Estimated by a model fitted to DFT

ML-r2SCAN+rVV10 predicts that NbIr3(111) [Pm-3m] with a PdTe(0001) [P63/mmc] overlayer has an interfacial work of separation of 3.13 J/m^2.
ML-r2SCAN+rVV10 gives Fm-3m NaH(100) on P-3m1 SrMg2Sb2(0001) an interfacial work of separation of 0.56 J/m^2.